Estimates from a network trained on simulations for possibly hypothetical materials (not first-principles results).

LaRhSn in P-62m
functional: ML-r2SCAN, quasi-harmonic to first order
mean linear thermal expansion at 300 K by r2SCAN: 13 10⁻⁶/K

Ni₃PdSi₄ in P2₁/m, monoclinic
functional: ML-r2SCAN
mean linear thermal expansion at 300 K: 10 ppm/K

Hf3GaC in Cmcm
functional: ML-r2SCAN, quasi-harmonic to first order
mean linear thermal expansion at 300 K by r2SCAN: 7 10⁻⁶/K

BaCoIrP₂ in I4̄m2, tetragonal
functional: ML-r2SCAN, quasi-harmonic to first order
mean linear thermal expansion at 300 K by r2SCAN: 11 10⁻⁶/K

LaPd₂In in P6₃/mmc, hexagonal
functional: ML-r2SCAN, quasi-harmonic to first order
mean linear thermal expansion at 300 K by r2SCAN: 13 10⁻⁶/K

TaOBr₂Cl in C2/m, monoclinic
functional: ML-r2SCAN, quasi-harmonic to first order
mean linear thermal expansion at 300 K by r2SCAN: 21 10⁻⁶/K

CaCdSe₂ in Pnma, orthorhombic
functional: ML-r2SCAN
mean linear thermal expansion at 300 K: 16 ppm/K

Cu₄TiS₄ in I4̄2m, tetragonal
functional: ML-r2SCAN
mean linear thermal expansion at 300 K: 13 ppm/K

Li₃ZrSc₃O₈ in F4̄3m, cubic
functional: ML-r2SCAN, quasi-harmonic to first order
mean linear thermal expansion at 300 K by r2SCAN: 14 10⁻⁶/K

BeO in F-43m
functional: ML-r2SCAN, quasi-harmonic to first order
mean linear thermal expansion at 300 K by r2SCAN: 5 10⁻⁶/K

Mn₃TiN₃ in Pmmm, orthorhombic
functional: ML-r2SCAN+rVV10, quasi-harmonic to first order
mean linear thermal expansion at 300 K by r2SCAN: 10 10⁻⁶/K

Al2PbO5 in Pmmn
functional: ML-r2SCAN, quasi-harmonic to first order
mean linear thermal expansion at 300 K by r2SCAN: 7 10⁻⁶/K